Machine-learning estimates, not calculations

Crystal  Space group  System  Method  Remark  Result
bixbyite In2O3  Ia-3  Ca on In's site next to S on O's site  ML-DFT-HSE06  shallow levels aren't counted  transition level (+1/-1) above Ev 2.1 eV
beta-Ga2O3  C2/m  Se on O's site next to interstitial O  estimated DFT-HSE06  shallow levels aren't counted  transition level (+2/0) above Ev 1.95 eV
4H-SiC  P6₃mc  Co_Si-B_C  ML-DFT-HSE06  shallow levels aren't counted  triple acceptor level (-2/-3) above Ev 3.06 eV
HfSiO4  I41/amd  C on Hf's site next to Fe on Hf's site  ML-predicted DFT-HSE06  shallow levels aren't counted  double donor level (+2/+1) above Ev 0.46 eV
MgO  -  vanadium in an interstitial position complexed with Co in an interstitial position  estimated DFT-HSE06  shallow levels aren't counted  donor level (+1/0) above Ev 5.4 eV
monoclinic ZrO₂  P2₁/c  Ta_Zr-Ta_Zr  ML-predicted DFT-HSE06  shallow levels aren't counted  acceptor level (0/-1) above Ev 5.19 eV
diamond cubic Si  Fd-3m  Al on Si's site next to O on Si's site  surrogate DFT-HSE06  shallow levels aren't counted  acceptor level (0/-1) above Ev 0.93 eV
cubic Y₂O₃  Ia3̄  V_Y-C_O  surrogate DFT-HSE06  shallow levels aren't counted  donor level (+1/0) above Ev 3.42 eV
tetragonal rutile SnO₂  -  vanadium in an interstitial position complexed with Nb replacing Sn  ML-predicted DFT-HSE06  shallow levels aren't counted  triple donor level (+3/+2) above Ev 1.96 eV
rhombohedral perovskite LaAlO₃  -  Zr_Al-Mo_Al  ML-estimated DFT-HSE06  shallow levels aren't counted  double donor level (+2/+1) above Ev 3.86 eV
low quartz (SiO₂)  -  Naᵢ-V_Si  estimated DFT-HSE06  shallow levels aren't counted  double acceptor level (-1/-2) above Ev 4.41 eV
fluorite CeO₂  -  Beᵢ-Si_Ce  ML-predicted DFT-HSE06  shallow levels aren't counted  transition level (+2/0) above Ev 3 eV
θ-Al₂O₃  C2/m  Li_Al-Be_Al  ML-predicted DFT-HSE06  shallow levels aren't counted  acceptor level (0/-1) above Ev 1.15 eV
HfZrO₄  Pc  Zn_Zr-C_O, ordered arrangement of the alloy atoms  ML-estimated DFT-HSE06  shallow levels aren't counted  transition level (0/-4) above Ev 3.7 eV
m-HfO₂  -  Fᵢ-C_Hf  surrogate DFT-HSE06  shallow levels aren't counted  double donor level (+2/+1) above Ev 0.37 eV
InGaZnO₄  P2/m  Re_Ga-Mn_Ga, ordered arrangement of the alloy atoms  surrogate DFT-HSE06  shallow levels aren't counted  transition level (+4/+3) above Ev 1.25 eV